{"compound": "Si1−xGex (x = 0.9375)/MgS, strained to In0.4375Ga0.5625P (001)", "method": "ML-HSE06+SOC", "remark": "this method failed a lab check", "hole barrier from the first layer into the second [eV]": 2.54}
{"compound": "AlAs1−xSbx (x = 0.4375)/In0.4375Al0.5625As0.625P0.375, strained to Hg0.3125Mg0.6875S (001)", "method": "ML-HSE06+SOC", "remark": "this method failed a lab check", "hole barrier from the first layer into the second [eV]": 0.54}
{"compound": "AlAs1−xPx (x = 0.4375)/AlAs, strained to AlAs0.75P0.25 (110)", "method": "ML-HSE06+SOC", "remark": "this method failed a lab check", "hole barrier from the first layer into the second [eV]": -0.22}
{"compound": "AlxGa1−xAs (x = 0.5)/AlxGa1−xAs (x = 0.5625), strained to GaAs (001)", "method": "ML-HSE06+SOC", "remark": "this method failed a lab check", "hole barrier from the first layer into the second [eV]": 0.04}
{"compound": "Zn0.25Cd0.375Mg0.375Se/ZnS0.25Se0.75 on AlAs(001)", "method": "ML-HSE06+SOC", "remark": "this method failed a lab check", "hole barrier from the first layer into the second [eV]": -0.10}
{"compound": "AlAs0.625P0.1875Sb0.1875/InP on Ge(001)", "method": "ML-HSE06+SOC", "remark": "this method failed a lab check", "hole barrier from the first layer into the second [eV]": 0.09}
{"compound": "Si1−xSnx (x = 0.125)/Ge1−xSix (x = 0.09375), strained to Si (001)", "method": "ML-HSE06+SOC", "remark": "this method failed a lab check", "hole barrier from the first layer into the second [eV]": -0.46}
{"compound": "AlxGa1−xAs (x = 0.75)/In0.25Al0.6875Ga0.0625P, strained to AlP (001)", "method": "ML-HSE06+SOC", "remark": "this method failed a lab check", "hole barrier from the first layer into the second [eV]": 0.57}
{"compound": "GaAs1−xSbx (x = 0.25)/InxAl1−xAs (x = 0.5625), strained to In0.3125Ga0.6875As (001)", "method": "ML-HSE06+SOC", "remark": "this method failed a lab check", "hole barrier from the first layer into the second [eV]": 0.42}
{"compound": "ZnxCd1−xSe (x = 0.375)/In0.25Al0.5625Ga0.1875As0.375Sb0.625, strained to InP (001)", "method": "ML-HSE06+SOC", "remark": "this method failed a lab check", "hole barrier from the first layer into the second [eV]": -1.26}
{"compound": "InP/GaAs1−xSbx (x = 0.3125), strained to ZnSe0.75Te0.25 (110)", "method": "ML-HSE06+SOC", "remark": "this method failed a lab check", "hole barrier from the first layer into the second [eV]": -0.70}
{"compound": "Zn0.5625Cd0.4375S0.5625Te0.4375/Al0.5Ga0.5As0.4375Sb0.5625, strained to InP (001)", "method": "ML-HSE06+SOC", "remark": "this method failed a lab check", "hole barrier from the first layer into the second [eV]": -0.80}
{"compound": "AlxGa1−xSb (x = 0.3125)/HgxZn1−xSe (x = 0.5625), strained to InP (001)", "method": "ML-HSE06+SOC", "remark": "this method failed a lab check", "hole barrier from the first layer into the second [eV]": 1.08}
{"compound": "GaAs1−xPx (x = 0.875)/AlP1−xSbx (x = 0.125), strained to Ge (110)", "method": "ML-HSE06+SOC", "remark": "this method failed a lab check", "hole barrier from the first layer into the second [eV]": 0.26}
{"compound": "In0.6875Ga0.3125As0.125P0.875/ZnSe1−xTex (x = 0.3125), strained to GaP (001)", "method": "ML-HSE06+SOC", "remark": "this method failed a lab check", "hole barrier from the first layer into the second [eV]": 0.00}
{"compound": "Al0.25Ga0.75N/ZnO on GaN(0001)", "method": "ML-HSE06+SOC", "remark": "this method failed a lab check", "hole barrier from the first layer into the second [eV]": -0.27}
{"compound": "In0.25Ga0.75As0.625Sb0.375/In0.625Al0.375As0.25P0.75 on AlAs0.25Sb0.75(001)", "method": "ML-HSE06+SOC", "remark": "this method failed a lab check", "hole barrier from the first layer into the second [eV]": 0.64}
{"compound": "Al0.3125Ga0.6875As0.0625Sb0.9375/InxAl1−xSb (x = 0.0625), strained to In0.75Al0.25As (001)", "method": "ML-HSE06+SOC", "remark": "this method failed a lab check", "hole barrier from the first layer into the second [eV]": 0.21}
{"compound": "In0.1875Al0.5625Ga0.25As/In0.9375Ga0.0625P on GaAs(001)", "method": "ML-HSE06+SOC", "remark": "this method failed a lab check", "hole barrier from the first layer into the second [eV]": 0.10}
{"compound": "GaSb/AlAs0.3125P0.1875Sb0.5 on AlSb(001)", "method": "ML-HSE06+SOC", "remark": "this method failed a lab check", "hole barrier from the first layer into the second [eV]": 0.57}
{"compound": "InxGa1−xAs (x = 0.25)/GaP, strained to InAs (001)", "method": "ML-HSE06+SOC", "remark": "this method failed a lab check", "hole barrier from the first layer into the second [eV]": 0.10}
{"compound": "In0.875Ga0.125P/In0.0625Al0.9375As0.4375Sb0.5625 on Al0.75Ga0.25As(110)", "method": "ML-HSE06+SOC", "remark": "this method failed a lab check", "hole barrier from the first layer into the second [eV]": -0.66}
{"compound": "HgS1−xSex (x = 0.5625)/AlAs1−xSbx (x = 0.875), strained to InAs (110)", "method": "ML-HSE06+SOC", "remark": "this method failed a lab check", "hole barrier from the first layer into the second [eV]": -0.47}
{"compound": "In0.25Al0.75P/Al0.25Ga0.75P on GaP(110)", "method": "ML-HSE06+SOC", "remark": "this method failed a lab check", "hole barrier from the first layer into the second [eV]": -0.10}